Compound; Functional; Remark; Hole injection barrier [eV]
Sb(0001) on CaZn₂P₂(0001); ML-r2SCAN+rVV10 with HSE06 band edges; this method failed a lab check; 0.26
P-3m1 Sb2Te(0001) on P4mm PbTiO3(100); ML-r2SCAN+rVV10 with HSE06 band edges; this method failed a lab check; 1.46
Pd₂B(101) on GaAs(110); ML-r2SCAN+rVV10 with HSE06 band edges; this method failed a lab check; 0.58
Cu(100) on Na₂S₅(001); ML-r2SCAN+rVV10 with HSE06 band edges; this method failed a lab check; 1.18
Gd₂BiO₂(001) on KMgH₃(110); ML-r2SCAN+rVV10 with HSE06 band edges; "this method failed a lab check; 4f levels left out"; 2.96
V₂AlC(0001) on Ga₂Te₅(121); ML-r2SCAN+rVV10 with HSE06 band edges; this method failed a lab check; 0.65
Nb₅B₆(010) on PbTe(100); ML-r2SCAN+rVV10 with HSE06 band edges; this method failed a lab check; 0.64
TiAl(101) on Bi₂MgO₆(101); ML-r2SCAN+rVV10 with HSE06 band edges; this method failed a lab check; 2.12
CuSe₂(010) on Pb₂ZrTiO₆(110) [perovskite (100)]; ML-r2SCAN+rVV10 with HSE06 band edges; this method failed a lab check; 0.64
LaCu₂(0001) on rhombohedral MoS₂(0001); ML-r2SCAN+rVV10 with HSE06 band edges; this method failed a lab check; 0.94
P6422 TaSi2(0001) on Cmcm Al2TiO5(011); ML-r2SCAN+rVV10 with HSE06 band edges; this method failed a lab check; 3.96
Ca(111) on GaP(110); ML-r2SCAN+rVV10 with HSE06 band edges; this method failed a lab check; 1.12